Estimates, from a fitted model

Columns: ML-estimated band-gap energy [electron-volts]; ML-estimated melting point [K]
NaSn0.3Ge2.7P3 is 1.85 880
AlAs<sub>0.53</sub>Sb<sub>0.47</sub> is 1.68 1500
Ca3Sb3Ga is 0.71 1400
K0.2N3Na0.8 is 5.06 600
In<sub>0.89</sub>Ga<sub>1.11</sub>O<sub>3</sub> is 3.49 2100
ZnTiN<sub>2</sub> is 2.49 1800
Sr<sub>2</sub>SmAsO<sub>6</sub> is 4.38 2100
Sn<sub>0.03</sub>Mn<sub>0.97</sub>I<sub>2</sub> is 4.03 870
GeS<sub>0.67</sub>Se<sub>0.33</sub> is 1.44 880
Li<sub>2</sub>ZnGeTe<sub>4</sub> is 1.00 910
Cmcm Ba3CoRu1.94W0.06O9 is 0.96 1600
Ti<sub>0.01</sub>Ce<sub>0.99</sub>Se<sub>2</sub>O<sub>8</sub> (No. 61) is 3.39 810
Pb<sub>0.56</sub>Sn<sub>0.44</sub>Se is 0.13 1200
Nb<sub>3</sub>Ag<sub>9</sub>MoWS<sub>16</sub> is 1.74 1100
Rb<sub>1.5</sub>K<sub>1.5</sub>NaMo<sub>2</sub>O<sub>8</sub> is 4.65 1100
Hg<sub>2</sub>CoTa<sub>2</sub>S<sub>8</sub> is 1.36 1200